crystal  symmetry  system  functional  result
Ag3ScF6  #12  -  ML-DFT (r2SCAN)  C12 50 GPa
Au3SnAs2  #139  -  ML-DFT (r2SCAN)  bulk modulus of elasticity 93 GPa
Cs2Mg3Sn2S8  #14  -  ML-r2SCAN + spin-orbit coupling  SOC-induced conduction-band spin splitting 0.0 meV
LiNi(SeO4)F  #2  T/K = 300  ML-r2SCAN+U  median phonon scattering time for heat-carrying modes 5.9 ps
RbSbF6  #148  -  ML-DFT (r2SCAN)  effective mass of holes in the a–b plane 20.7 m_e
V6GaCo  Pm-3  -  ML-DFT (r2SCAN)  energy span of the magnon dispersion 47 meV
Y2GaCo3  #65  -  ML-DFT (r2SCAN)  interband contribution to ε_2 at 5 eV 8.06
V2Mo4Ga3C3  #15  -  ML-DFT (r2SCAN)  C66 115.6 GPa
Ba3Sn4Ge9Rh5  #12  -  ML-DFT (r2SCAN)  R(450 nm) 50.9 %
Au2InTlSe4  I-4  -  ML-r2SCAN+rVV10  mean imaginary dielectric constant ε₂ due to interband transitions at wavelengths of 800 to 2500 nm 8.3
Cs3InI4  #65  -  ML-r2SCAN+rVV10 shifted to the HSE06 gap  index of refraction along c at a wavelength of 589 nm 1.93
Nb11W  #71  -  ML-DFT (r2SCAN)  unscreened plasma energy (minimum over polarisation directions) 6.99 eV
CdZnGe2Sb4  #121  -  ML-DFT (r2SCAN)  cohesive energy 2.57 eV per atom
NbMnSb  F-43m  neutral Mn vacancy, Mn-rich  ML-DFT (r2SCAN)  formation energy without structural relaxation 1.07 eV
Ba2TcO4  #61  -  ML-r2SCAN+U and HSE06  wavenumber of the highest-lying longitudinal polar phonon 711 cm-1
TlIrCl6  C2/m  -  ML-r2SCAN+rVV10  estimated band gap including spin-orbit coupling 0.79 eV